In0.8125Al0.1875P/Zn0.1875Mg0.8125Se on In0.375Al0.625As(001) | ML-HSE06 + spin-orbit coupling (remark: this method failed a lab check) | hole barrier from the first layer into the second: 1.09 eV
largely disordered BeW on amorphous Al2O3 | ML-r2SCAN (remark: a learned potential made the glass) | unrelaxed work of separation: 2.85 J/m²
Zn₅CN₂ (P4̄m2) | ML-r2SCAN | bulk modulus: 122 GPa
MgPtSn₂ (Immm) | ML-r2SCAN | energy of formation: -0.41 eV per atom
BiGeSbO₆ (R3̄c), temperature: 300 K | ML-r2SCAN | isotopically pure lattice thermal conductivity: 6.6 W/(m K)
Rb₃Sc₃US₈ (P6₃/m) | ML-r2SCAN+rVV10 | bulk modulus: 40.2 GPa
SiAlZrOxNy glass (Si:Al:Zr = 63:26:11, O:N = 49:51) | ML-r2SCAN (remark: a learned potential made the glass) | static dielectric constant: 9.1
Al₀.₆₄Si₀.₂₄La₀.₁₂O₁.₆₂ glass | ML-r2SCAN+rVV10 (remark: a learned potential made the glass) | Young's modulus: 110 GPa
MgCu₃Ga₃ (R3̄), Ga–Mg antisite pair, charge: 0 | ML-r2SCAN | energy to exchange two nearby atoms: 0.60 eV
perovskite praseodymium scandium oxide | ML-HSE06 | energy of formation: -3.64 eV per atom
1L ZrS₂ contacted by HfN(100) | ML-r2SCAN+rVV10 with HSE06 band edges (remark: this method failed a lab check) | electron barrier: 0.32 eV
Mg₂₃PtN₁₆ (P1) | ML-r2SCAN+rVV10 | mean lattice thermal conductivity with one isotope of each element at 300 K by the Boltzmann equation in r2SCAN: 5.1 W/(m K)
SrI₂ bilayer | ML-r2SCAN+rVV10 (remark: this method failed a lab check) | work of separation: 0.180 J/m²
Sc₃Ag₃Sb₄ (I4̄3d) | ML-r2SCAN | hole mass: 0.94 m_e
Ca₃Si₆O₉N₄ (P1), neutral missing O atom (v_O), at the O-rich extreme | ML-r2SCAN | defect formation energy: 5.55 eV
tricobalt boride (Pnma), (111) facet | ML-BEEF-vdW, on RPBE's structures | adsorption energy of O by BEEF-vdW: -0.65 eV
Al₈InGaSnGe (Pmc2₁) | ML-r2SCAN | energy of formation: 0.11 eV per atom
amorphous Fe75P15Hf10 oxide | ML-r2SCAN with HSE06's shift (remark: a learned potential made the glass; this method failed a lab check) | estimated Tauc gap: 4.11 eV
La2ScAlO (P4/mmm) | ML-r2SCAN | shear modulus: 43.9 GPa
Ba₂Sb₂O₇ (P1̄) | ML-HSE06 | estimated band gap: 3.84 eV
Ba2MoWO8 (I41/a) | ML-r2SCAN | electronic permittivity by r2SCAN: 3.31
amorphous Hf66Al20Co14 oxide | ML-r2SCAN (remark: a learned potential made the glass) | static dielectric constant: 16.9
SrGa₄O₇ (C2/c), Sr interstitial migration, ion charge: 2, path: the easiest | ML-r2SCAN on a learned potential's paths | migration barrier: 0.61 eV
silver aluminum ditelluride (I4̄2d) | ML-r2SCAN | electronic permittivity by r2SCAN: 7.63